ML-r2SCAN with HSE06 band edges gives Pr on Ba's site in BaSr2AlO4F (I4/mcm) (remark: further charges may be stable; 4f levels left out) an acceptor ionization energy (0/1−) of 5.72 eV.
ML-HSE06 predicts that Ag substituting for Sn in chalcopyrite BeSnN2 (remark: further charges may be stable) has an acceptor ionization energy (0/1−) of 1.16 eV.
ML-HSE06 gives P substituting for S in CdS (No. 186) (remark: further charges may be stable) an acceptor ionization energy (0/1−) of 0.93 eV.
ML-r2SCAN with HSE06 band edges gives Li substituting for Ca in Ca2CuO2Br (No. 166) (remark: further charges may be stable) an acceptor ionization energy (0/1−) of 1.32 eV.